* non-crystalline SiTaON (25.3 at.% Si, 10.3 at.% Ta, 39.9 at.% O and 24.4 at.% N): ML-r2SCAN (remark: a learned potential made the glass) estimated band gap (tail states included) 2.36 eV
* non-crystalline Ge-As-Te-Se (24 at.% As, 24 at.% Te and 18 at.% Se, balance Ge): ML-r2SCAN (remark: a learned potential made the glass) static dielectric constant ε_0 19.4
* non-crystalline SiYAlON (31.8 at.% Si, 1.7 at.% Y, 1 at.% Al, 60.9 at.% O and 4.6 at.% N): ML-r2SCAN+rVV10 (remark: a learned potential made the glass) formation energy relative to the pure elements -2.85 eV/atom
* SnS(100) (Pnma)/CaSnO3(100) (Pnma), fit 2: ML-r2SCAN+rVV10 with HSE06 band edges valence band step from the substrate to the film 3.26 eV
* Mn1 Na1 P1 (R-3m): ML-r2SCAN and r2SCAN+rVV10 total (electronic + ionic) dielectric constant 11.8
* ordered In0.5Al0.5N(010) surface (Pmc21): ML-r2SCAN+rVV10 IP 5.32 eV
* non-crystalline zirconium yttrium silicon aluminum oxide (Y/(Zr+Y+Si+Al) = 0.28, Si/(Zr+Y+Si+Al) = 0.13, Al/(Zr+Y+Si+Al) = 0.09): ML-r2SCAN+rVV10 (remark: a learned potential made the glass) E 123 GPa
* Ge1 Mg4 Sn8 (P43212): ML-r2SCAN isotopically pure average lattice thermal conductivity at 300 K (r2SCAN, BTE) 1.57 W m-1 K-1
* W3Cr/a-Al2O3: ML-r2SCAN (remark: a learned potential made the glass; this method failed a lab check) effective metal work function 4.05 eV
* MoVO2 (R-3m), neutral O vacancy, O-rich: ML-r2SCAN formation enthalpy 4.66 eV
* MgSiN2(100) with a Na(110) overlayer: ML-r2SCAN+rVV10 (remark: this method failed a lab check) interfacial cleavage energy 1.06 J/m²
* Ge2 N2 O1(10-10) surface (P3m1): ML-r2SCAN IP 6.51 eV
* Co1 Ga1 O3 (Cmc21): ML-r2SCAN high-frequency dielectric constant ε_∞ (r2SCAN) 5.81
* Li2O(111) (Fm-3m)/LaAsTe(001) (Pnma) interface: ML-r2SCAN+rVV10 (remark: this method failed a lab check) work of separation (WoS) 0.61 J/m²
* Ge1 S2 Se2 Sr2 (P21/m), at 300 K: ML-r2SCAN+rVV10 isotope-pure lattice thermal conductivity (LTC) 0.86 W m-1 K-1
* Al4 Co5 Sc1 (P4/mmm): ML-r2SCAN estimated E_g 0.00 eV